Source of all values: a machine-learned model estimating the named method's output, not calculations or measurements. Some random noise has been added.

For the Ni(111)/IrO2(110) (rutile structure) junction incorporating 5.0e14 B atoms per square centimetre (remark: not checked against measurements), the work of separation (relaxed separated slabs minus the joined interface, per unit area, with the impurity on its preferred side) expected from ML-estimated DFT-r2SCAN is 2.4 J/m^2.
With exchange and correlation described by ML-estimated DFT-r2SCAN, the solute segregation energy (energy with the dopant at its preferred interface site less that with it in the semiconductor) for interstitial Co placed at the Ca5Ge3-on-Si(110) interface (remark: an idealized interface) is -2.0 eV.
The ML-estimated DFT-r2SCAN data give the segregation energy per atom (most stable interface position minus a position inside the semiconductor) for an interface between WSi2 (MoSi2 type) and Si(001) containing an interstitial Li atom (remark: an idealized interface) as about -1.05 eV.
Note on Nb4N5 (relaxed from COD 1539323) on Si(001) with Be at a site normally held by Si at the interface (remark: an idealized interface): interfacial segregation energy with ML-estimated DFT-r2SCAN is about -1.4 eV.
The ML-estimated DFT-HSE06 prediction for the binding energy (neutral pair from neutral constituents, positive if bound) of interstitial Ag next to interstitial B in cubic Y2O3 (Ia-3) is 1.4 eV.
The ML-estimated DFT-r2SCAN data give the minimum segregation energy (interface minus semiconductor interior, at the most favourable site) for an interface between amorphous Ta0.9Nb0.1O2.5 and Si(001) containing one Hf atom in an interstitial position (remark: an idealized interface; a learned potential made the glass) as about -1.3 eV.
System: diamond cubic Si (Fd-3m, no. 227) containing an extra W atom between lattice sites attached to a vacancy with two Mg on neighbouring lattice sites (remark: all defects neutral); functional: ML-estimated DFT-HSE06; interstitial-to-cluster binding energy: 3.2 eV.
For reference, the ML-estimated DFT-HSE06 binding energy (positive if they attract) (between neutral defects) for a Cl substitutional on O complexed with a Mg substitutional on Cu (Cl_O–Mg_Cu) in cuprite (Cu2O) is about 0.7 eV.
Result for one vanadium atom in an interstitial position trapped by a vacancy whose nearest neighbours include two N in Ge (germanium), ML-estimated DFT-HSE06 level, trap binding energy (last interstitial only, all species neutral, positive if trapped): 4.2 eV.
With ML-estimated DFT-r2SCAN, the interfacial segregation energy for interstitial Cu at the interface between ZrSi2 and Ge(111) (remark: an idealized interface) is about -1.40 eV.
Checked the ML-estimated DFT-HSE06 pairing energy (positive = bound) for neutral pair from neutral constituents for a defect pair of interstitial Fe and interstitial C (Fe_i–C_i) in c-boron nitride and got 4.26 eV.
What does ML-estimated DFT-HSE06 give for the association energy (neutral pair from neutral constituents, isolated defects minus complex) of the complex formed by a bismuth-on-germanium substitution and a nitrogen interstitial defect (Bi$_{Ge}$–N$_{i}$) in zinc-blende SiGe (ordered alloy)? 1.0 eV.
